Crystal	Symmetry	Functional	Young's modulus E [GPa]
MgCd7Au16O32	I41/amd	ML-DFT (PBEsol)	82